Sc2TiNi3 (space group P4/mmm) / ML-r2SCAN meta-GGA / Debye temperature: 386 K